At the ML-r²SCANh level, ordered ZnGa1.5Al0.5O4 (No. 166) shows a high-frequency dielectric constant of 3.54.

At the ML-r2SCAN meta-GGA level, the (101) surface of Na3PaO4 (P2/c) shows an IP of 4.57 eV.